Neural-network predictions for materials that may not exist (not calculations):

MnO4Ta (space group P2_1/c) | ML-r²SCAN | valence-band hole effective mass: 2.66 mₑ
YSc3C3 (space group R3c), (11-20) surface | ML-r²SCAN | VBM depth below vacuum: 2.98 eV